# Output of a DFT surrogate for materials that may not exist (not simulated directly)

With ML-r2SCAN+rVV10 with HSE06 band edges, we obtain for SiC(110) (F-43m) on cubic CuI(110) a valence offset (film less substrate) of -0.76 eV. With ML-DFT-r2SCAN, we obtain for the (102) surface of Be2OSe in I-42d an ionization energy of 6.15 eV.